Machine-learning estimates, not calculations

wurtzite BeO, H_i-As_Be associate by ML-HSE06 (remark: shallow levels aren't counted) => transition level above valence band (-2/-4) 9.05 eV
rutile SnO2 (P42/mnm), Be_i-Sb_Sn associate by ML-HSE06 => binding energy (positive if they attract) (Sb_Sn(+1) + Be_i(+2) + 2 e⁻ → Sb_Sn–Be_i(+1)) -0.42 eV
rutile GeO2 (P42/mnm), Cl_i-Y_Ge associate by ML-predicted HSE06 (remark: shallow levels aren't counted) => transition level above valence band (+1/0) 0.68 eV
monoclinic ZrO2, boron–vacancy pair moving on the zirconium sublattice, -5 charge state by ML-predicted r2SCAN => migration barrier 2.24 eV
theta-Al2O3, Fe_i-Ge_Al associate by surrogate HSE06 (remark: shallow levels aren't counted) => transition level above valence band (+3/+2) 1.49 eV
Si, Se_Si-Ag_Si associate by ML-estimated HSE06 (remark: shallow levels aren't counted) => transition level above valence band (0/-1) 0.96 eV
beta-Ga2O3 (C2/m), In on Ga's site next to Li on Ga's site by estimated HSE06 (remark: shallow levels aren't counted) => transition level below conduction band (+1/0) 3.13 eV
AlAs, Te_As-P_Al associate by ML-estimated HSE06 => binding energy (positive if they attract) (P_Al(+2) + Te_As(+1) → P_Al–Te_As(+3)) -1.06 eV
MgO, Zr_Mg-N_O associate by estimated HSE06 => binding energy (positive if they attract) (Fermi level at the valence band's top) -1.68 eV
monoclinic InGaZnO4 (P2/m), Si_Ga-P_Ga associate, ordered alloy structure by ML-predicted HSE06 (remark: shallow levels aren't counted) => transition level above valence band (+3/+1) 2.58 eV
low quartz (SiO2), Li_i-F_O associate by surrogate HSE06 => binding energy (positive if they attract) (F_O(-1) + Li_i(-1) → F_O–Li_i(-2)) -0.03 eV
HfO2 (Pca21), Pd migration by the interstitial mechanism, polar orthorhombic, charge +2 by ML-estimated HSE06 => migration barrier 2.34 eV
GaN, Cl_N-C_N associate by ML-HSE06 => binding energy (positive if they attract) (C_N(-1) + Cl_N(+2) → C_N–Cl_N(+1)) 1 eV
GaP, O_i-Ti_Ga associate by surrogate HSE06 => binding energy (positive if they attract) (Fermi level at the valence band's top) 0.48 eV
orthorhombic Si2N2O (Cmc21), Ca_Si-C_N associate by estimated HSE06 (remark: shallow levels aren't counted) => transition level above valence band (0/-1) 1.85 eV
rock-salt TaC, gold–vacancy pair moving on the carbon sublattice by ML-r2SCAN => migration barrier 4.02 eV
molybdenite (MoS2) (P63/mmc), v_S-Zn_Mo associate by ML-predicted HSE06 => binding energy (positive if they attract) (between neutral defects) 1.44 eV
InP, interstitial zirconium (Zr_i) diffusion, +2 charge state by ML-estimated r2SCAN => migration barrier 1.59 eV
HfSiO4 (I41/amd), Mg on Si's site next to Ni on Hf's site by estimated HSE06 (remark: shallow levels aren't counted) => transition level above valence band (0/-1) 1.61 eV
anatase (TiO2), C_O-Al_Ti associate by estimated HSE06 (remark: shallow levels aren't counted) => transition level below conduction band (+5/+3) 1.08 eV
3C-SiC (F-43m), Sr on C's site next to Zn on Si's site by ML-predicted HSE06 => binding energy (positive if they attract) (Sr_C(0) + Zn_Si(-2) → Sr_C–Zn_Si(-2)) 1.31 eV
AlN, Cl_i-Cd_Al associate by ML-HSE06 (remark: shallow levels aren't counted) => transition level below conduction band (0/-1) 1.91 eV
bixbyite In2O3, K_i-N_O associate by surrogate HSE06 => binding energy (positive if they attract) (N_O(-1) + K_i(+1) → N_O–K_i(0)) 0.5 eV
C (Fd-3m), Cl on C's site next to interstitial H by ML-estimated HSE06 (remark: shallow levels aren't counted) => transition level below conduction band (+2/+1) 3.19 eV
β-Si3N4 (P63/m), Si_N-Se_N associate by estimated HSE06 (remark: shallow levels aren't counted) => transition level above valence band (0/-2) 4.93 eV
Ge, interstitial titanium (Ti_i) diffusion, +4 charge state by ML-r2SCAN => migration barrier 1.21 eV
rhombohedral LaAlO3, Si_La-Ge_La associate by ML-HSE06 (remark: shallow levels aren't counted) => transition level above valence band (+3/+2) 0.12 eV
cubic Y2O3, Zr_Y-Ni_Y associate by surrogate HSE06 => binding energy (positive if they attract) (between neutral defects) 3.99 eV
cuprite Cu2O, La_Cu-In_Cu associate by ML-estimated HSE06 => binding energy (positive if they attract) (between neutral defects) 0.22 eV
fluorite CeO2, Zr_Ce-Na_Ce associate by ML-HSE06 => binding energy (positive if they attract) (Na_Ce(-3) + Zr_Ce(0) → Na_Ce–Zr_Ce(-3)) 0.31 eV
HfZrO4 (Pc), P on Hf's site next to interstitial Co, an ordered alloy by estimated HSE06 (remark: shallow levels aren't counted) => transition level above valence band (+5/+4) 0.65 eV
GaAs, Na_i-Cu_i associate by estimated HSE06 => binding energy (positive if they attract) (Fermi level at the conduction band's bottom) 0.6 eV